Task: estimate the ML-r2SCAN+rVV10 result for Se44Ge27Si19Te10 glass (remark: a learned potential made the glass).
Answer: mean bond length 2.439 Å

Task: estimate the ML-r2SCAN+rVV10 result for amorphous B74H7Zr16C3 at 2.340 g/cm³ (remark: a learned potential made the glass).
Answer: mean bond length 1.941 Å

Task: estimate the ML-r2SCAN+rVV10 result for Al0.86Y0.14O0.64N0.57 glass (remark: a learned potential made the glass).
Answer: mean bond length 1.943 Å

Task: estimate the ML-r2SCAN+rVV10 result for Hf0.42Si0.32Al0.26O1.29N0.39 glass (remark: a learned potential made the glass).
Answer: mean bond length 1.937 Å